Properties predicted by machine learning for possibly hypothetical materials (not calculations).

| formula | symmetry | theory | energy width ΔE of the hyperbolic window [eV] |
|---|---|---|---|
| Rh2Sn2B | Cm | ML-r2SCAN | 0.00 |
| Ni3Ti2AsO9 | P-3m1, #164 | ML-r²SCAN+U | 0.06 |
| NiNbGa4 | P4/mmm, #123 | ML-r2SCAN | 0.00 |
| BaCa3MgFe8Pt12 | Pm, #6 | ML-r2SCAN | 0.00 |
| Hf5As3 | I4/mcm | ML-r2SCAN | 0.00 |
| MgSc7In7FeCu9 | Pmma, #51 | ML-r2SCAN | 0.00 |
| Y3Mg3RhCuB | P-6, #174 | ML-r2SCAN | 0.00 |
| Ta2WS6 | C2/m, #12 | ML-r²SCAN+rVV10 | 0.24 |